Estimates, from a fitted model

For each compound: ML-estimated work function [eV]; ML-estimated thermal conductivity [W m⁻¹ K⁻¹]; ML-estimated melting point [K]; ML-estimated hardness [GPa]; ML-estimated bulk modulus K [GPa]
intermetallic Fe0.3Ru0.7 | 4.95 47 2016 3.72 266
Ge0.8NaSi0.2 | 3.24 1.0 776 2.03 24.3
PbBi1.17Sb0.83Te4 | 5.08 0.9 873 0.61 39.6
intermetallic Tm0.3Eu0.7 | 2.56 2.2 1132 0.282 14.4
YFeSe3 (yttrium iron selenide) | 4.72 1.6 1365 2.45 56
Sr1.56La1.44Mn2O7 (strontium lanthanum manganese oxide) | 3.94 6.3 1969 8.5 137
intermetallic Er0.01Zr0.99 | 3.86 20 1967 1.34 93
Cs2Se (cesium selenide) | 2.35 0.78 919 0.401 13.8
IrC (iridium carbide) | 5.44 53 1905 16.7 311
Sb0.8S0.2 | 4.76 1.0 783 0.96 39.5
HgCoO2 | 5.20 8 1459 4.81 121
intermetallic Ag0.97Pd0.03 (Fm-3m, no. 225) | 4.39 350 1233 1.35 107
SrZr3Al | 3.04 7.7 1412 4.20 61
Bi1.75Sb0.25Te2.04Se0.96 | 5.05 0.8 889 0.91 40.8
intermetallic RbPd7 | 3.75 34 1568 1.72 125
BiTeBr0.8I0.2 | 5.36 0.61 798 0.85 22.4
GeAs2S6 | 5.31 2.7 685 0.87 14.4
Bi1.82Sb0.18Te1.85Se1.15 | 5.09 0.8 894 0.89 41.1
CsPdBr3 (cesium palladium bromide) (Pm-3m, no. 221) | 4.94 0.79 781 0.85 20.8
PdCaO2 (palladium calcium oxide) | 4.45 7.2 1729 7.1 119
Sb3.75As0.25 | 4.61 10 777 0.82 40.6
Cs6SiTe5 | 3.11 0.46 926 0.79 11.4
TlBi0.26Sb0.74Te2 | 4.77 0.78 854 0.462 35.4
Ba2Br3Cl (P-3m1, no. 164) | 3.99 1.0 1097 0.466 28.4
GeC (P3m1, no. 156) | 5.05 470 1966 23.6 194
ScC2 (P6/mmm) | 4.46 57 2222 8.1 126
intermetallic Fe0.1Mn0.9 | 4.48 7.7 1431 5.6 114
SrP6 (strontium phosphide) | 4.25 2.8 1030 4.05 32.6
Zn1.45Al0.55N2 (zinc aluminum nitride) | 4.89 10 1633 9.5 166
Rb2NaCuF6 | 5.65 1.8 992 2.53 43.4
N0.99Yb0.01 | 5.06 1.6 112 0.52 3.54
TlBi0.36Sb0.64S2 | 4.79 0.58 858 0.51 28.6